Machine-learning estimates for real and hypothetical materials (not calculations):

Formula	Symmetry	Functional	mh* [m₀]
HfZrN2I2	Pmm2	ML-r2SCAN+rVV10	0.46
K3Mg2Br5Cl2	I4/mmm	ML-r2SCAN+rVV10	2.76
KIn2S12N9Cl12	P21/c	ML-r2SCAN+rVV10	13.6
Sr3ON4	I4/mmm	ML-r2SCAN meta-GGA	1.26
TlPdF6	P-1	ML-r2SCAN meta-GGA	5.2
K3MoH8	I-42m	ML-r2SCAN meta-GGA	25.0
Sr2BrO6H	P1	ML-r2SCAN meta-GGA	9.6
NaGdAl2Ag2Bi3P	P-1	ML-r2SCAN meta-GGA	0.305
Zn3Mn4Ge3O12S	P-43n	ML-r2SCAN+U	13.8
tantalum(V) fluoride	I4/m	ML-r2SCAN+rVV10	12.7
TlSrAsCl6	P312	ML-r2SCAN+rVV10	1.10
Cs4Ta8V3AsO32	C2/c	ML-r2SCAN meta-GGA	7.3
BaLi4Ni2RuO8	C2	ML-HSE06 hybrid DFT	4.4
Pb2SeS	Pmc21	ML-r2SCAN+rVV10	0.40
Rb2USO7	Ama2	ML-r2SCAN meta-GGA	10.1
griceite (lithium fluoride)	-	ML-r2SCAN meta-GGA	3.5
Tl7H12O4	P-1	ML-r2SCAN+rVV10	1.24
K2LaCeTe2Se2	Cc	ML-r2SCAN+rVV10	30.1
SrH4I2Se10·2H2O	C2/c	ML-r2SCAN meta-GGA	2.48
C10H20Cl2Rh4Mn	P21/c	ML-r2SCAN+rVV10	13.1
TaBr2Cl2	Immm	ML-r2SCAN+rVV10	12.1
BaTeI	Immm	ML-r2SCAN+rVV10	0.92
Be2HgTe3WS4	P1	ML-r2SCAN+rVV10	0.69
La2H4Se	R-3m	ML-r2SCAN meta-GGA	0.56